crystal	space group	system	functional	remark	result
Ba5Si2P3S15OF	P2_1/c, No. 14	-	ML-r2SCAN	without LO-TO splitting	top zone-centre optical mode 869 cm⁻¹
KGaP2S7	C2	-	ML-r2SCAN	-	elastic shear modulus 9.3 GPa
LaCeLuTiO7	C2/m, No. 12	-	ML-HSE06	without LO-TO splitting	top zone-centre optical mode 708 cm⁻¹
Sr2MgWO6	I4/m	Li on Sr's site	ML-r2SCAN with HSE06 band edges	further charges may be stable	(0/−) thermodynamic transition level above the valence band edge 0.95 eV
largely disordered PbRh electrode on HfO2, with 4.5 O/nm² at the interface	-	-	ML-r2SCAN	a learned potential made the glass; this method failed a lab check	eWF 5.30 eV
Ti3Cu4Ir3O10	Cmcm	-	ML-r2SCAN	-	elastic shear modulus 58 GPa
Ac(110)/Ba4Sb2O(001)	-	-	ML-r2SCAN+rVV10	this method failed a lab check	ideal work of separation 0.73 J/m²
HgCd3S4	P-43m	at 300 K	ML-r2SCAN+rVV10	-	lattice contribution to thermal conductivity in the isotopically pure limit 1.92 W/(m·K)
Sc2ZnInGa11	P4/mmm, No. 123	-	ML-r2SCAN	-	B_0 72 GPa
In0.5625Al0.4375As0.75P0.25/AlAs0.5625Sb0.4375 on GaSb(001)	-	-	ML-HSE06 + spin-orbit coupling	this method failed a lab check	VBM of In0.5625Al0.4375As0.75P0.25 relative to AlAs0.5625Sb0.4375 -0.15 eV
PtPS	P2_1/c, No. 14	-	ML-r2SCAN	without LO-TO splitting	top zone-centre optical mode 503 cm⁻¹
amorphous Ge24Ga13Te63	-	-	ML-r2SCAN+rVV10	a learned potential made the glass	mass density 5.38 g/cm^3
Ag2Mg2Se3	I-4m2, No. 119	-	ML-G0W0 with spin-orbit coupling	-	estimated E_g 2.01 eV
C17H9Cl2NO3Mo	P-1, No. 2	(100) facet, from the bulk band edges	ML-r2SCAN+rVV10	-	ionization energy 5.82 eV
TaPt2 on In2AsP(001)	-	-	ML-r2SCAN with HSE06 band edges	this method failed a lab check	Schottky barrier Φ_n 0.03 eV
LaPtSb2	Cmcm, No. 63	(110) facet	ML-r2SCAN+rVV10	-	work function Φ 3.45 eV
Ba2ZrO4(001)/TiO2(100) (P4_2/mnm) stack	-	-	ML-r2SCAN+rVV10 with HSE06 band edges	-	VBM of Ba2ZrO4 relative to TiO2 2.28 eV
BaCa5Se6	C2/m	-	ML-r2SCAN+rVV10	-	B_0 50.7 GPa
La3GaTe2	Fddd, No. 70	(001) facet	ML-RPBE	-	carbon adsorption energy calculated with the RPBE functional 2.53 eV
Sr2ScAlO5	Ima2, No. 46	(310) facet, from the bulk band edges	ML-HSE06	-	ionization energy 5.65 eV
HgMn7O12	Im-3, No. 204	-	ML-r2SCAN	-	ΔH_f -1.88 eV/atom
ScZr2N3	R-3m, No. 166	-	ML-r2SCAN	-	B_0 246 GPa
Rb2Ta3Cl9	C2/m, No. 12	(001) facet	ML-r2SCAN	-	ionization energy 4.57 eV
Hg2SnSiP4	I-4, No. 82	-	ML-r2SCAN	-	static ε_r 18.1
MgCdF4	Pba2, No. 32	-	ML-r2SCAN	-	electron band mass 0.50 mₑ
MnSbSe2	P2_1/m, No. 11	-	ML-r2SCAN+rVV10	-	ΔH_f -0.50 eV/atom
NaTaO3–BaxSr1−xTiO3 (x = 0.5) heterointerface on a (001) PbSnO3 substrate	-	-	an ML model of a dielectric-dependent hybrid + spin-orbit coupling	this method failed a lab check	CBM of Ba0.5Sr0.5TiO3 relative to NaTaO3 -0.44 eV
CrPSe2S2	C2/m	-	ML-r2SCAN+rVV10	-	electron band mass 0.94 mₑ
In2AsP(001)/VRh interface	-	-	ML-r2SCAN	-	energy per unit interface area 0.18 J/m²
B4N	Cmc21	(130) surface	ML-r2SCAN	-	E_surf 2.98 J/m²
La3AuGeS7	P6_3, No. 173	(11-20) facet	ML-r2SCAN	-	E_surf 0.79 J/m²
Sr3IBr5	Cmmm, No. 65	at 300 K	ML-r2SCAN+rVV10	-	lattice contribution to thermal conductivity in the isotopically pure limit 0.88 W/(m·K)